Approximate values: calculated results with some random noise added.

The value we adopt for the approximate r²SCAN segregation energy E_seg from the GaAs interior of the Sn-on-Al or Sn-on-Ga substitutional defect at the interface of Al0.5Ga0.5As on (001) GaAs (0.78×10¹⁴ atoms/cm²) is 0.03 eV.
The approximate r²SCAN result for the segregation energy E_seg from the AlN interior of the Be-on-Al or Be-on-Ga substitutional defect at the interface of AlN on (0001) GaN (2.85×10¹⁴ atoms/cm²) is -0.46 eV.
Approximate HSE segregation energy E_seg from the In0.25Ga0.75As interior for Bi substituting for As at the In0.25Ga0.75As/GaAs(001) heterointerface (1.56×10¹⁴ atoms/cm²): 0.03 eV.
Based on approximate r²SCAN, the solute segregation energy ΔE_seg referenced to a bulk-like site in Si for C in place of Si at the interface of GaP on Si(001) (0.84×10¹⁴ per cm²) is estimated at about -0.35 eV.
